Task: estimate the ML-r²SCAN+rVV10 result for amorphous BaO–B2O3–GeO2–ZrO2 (71.3 mol% BaO, 14.9 mol% B2O3, 6.9 mol% GeO2, 6.9 mol% ZrO2) (remark: a learned potential made the glass).
Answer: Young modulus 43.1 GPa